# Approximate values from a learned model for possibly hypothetical materials (not simulated directly)

ML-r2SCANh run on Bi17Ta5Au2O48 [C2] finished: predicted band gap = 1.55 eV
ML-r2SCAN run on Rh7Sc4Si6 [Im-3m] (remark: without LO-TO splitting) finished: highest zone-center phonon frequency = 372 cm-1
ML-r2SCAN run on body-centered tetragonal In, isolated Si solute atom finished: heat of solution from its element = 1.24 eV
ML-r2SCAN+rVV10 with HSE06 band edges run on CuPd(110) deposited on lithium niobate-structured LiTaO3(10−10) finished: electron barrier = 1.85 eV
ML-r2SCAN run on Hg2Mg6SeS7 [P2] finished: mean lattice thermal conductivity with one isotope of each element at 300 K by the Boltzmann equation in r2SCAN = 2.67 W/(m K)
ML-r2SCAN+D4 run on La5Si3PBr5 [Cmcm] finished: bulk modulus = 35.1 GPa
an ML model of a dielectric-dependent hybrid + spin-orbit coupling run on SrGeO3/YScO3 interface (substrate: SrTiO3(001)) (remark: this method failed a lab check) finished: hole barrier from the first layer into the second = -0.02 eV
ML-r2SCAN run on face-centered cubic Rh, isolated Mn solute atom finished: heat of solution from its element = -0.84 eV
ML-r2SCAN and r2SCAN+rVV10 run on Ba9As4S15 [R3m] finished: static dielectric constant = 11.5
ML-HSE06 + spin-orbit coupling run on InxGa1−xAs (x = 0.8125)/InAs1−xPx (x = 0.375) interface (substrate: InAs0.5625P0.4375(110)) (remark: this method failed a lab check) finished: electron barrier from the first layer into the second = 0.15 eV
ML-r2SCAN run on Zr5ZnNa2N8 [P-1] finished: shear modulus = 94 GPa
ML-r2SCAN run on amorphous La67Mg21Zr12 oxide (remark: a learned potential made the glass) finished: static dielectric constant = 24.5